# Learned estimates of DFT results for real and hypothetical materials

With ML-r2SCAN with HSE06 band edges, we obtain for Zn on Li's site in Li4UO5 [I4/m] (remark: further charges may be stable) a transition level above valence band (+1/0) of 2.87 eV. With ML-r2SCAN, we obtain for orthorhombic Ag2 Ga1 Pd6 [Fmmm, #69] a shear modulus of 43.6 GPa. With ML-r2SCAN, we obtain for a monoclinic Ca2 Cd1 Pd2(001) slab [C2/c, #15] a surface energy of 0.92 J/m². Calculations on an orthorhombic Re1 W3 Zr2(201) slab [Pmma, #51] with ML-r2SCAN yield a surface energy of 3.26 J/m².